Estimates, from a fitted model

Columns: ML-estimated melting point [K]; ML-estimated Debye temperature [kelvins]; ML-estimated volume per atom [Å³]
intermetallic CaGa₆ | 730 278 20.0
strontium arsenide (SrAs) | 1628 252 30.7
rubidium cesium platinum bromide (Rb₁.₆₈Cs₀.₃₂PtBr₆) | 774 118 32.4
orthorhombic intermetallic Mg₂Ag (Pnma) | 864 293 19.89
intermetallic Cu₅Sn₃ | 896 289 16.29
calcium strontium fluoride (Ca₀.₂Sr₀.₈F₂) | 1568 395 15.52
mercury sulfide (Hg₂S) | 647 109 24.1
ZnNi2 | 1315 392 11.72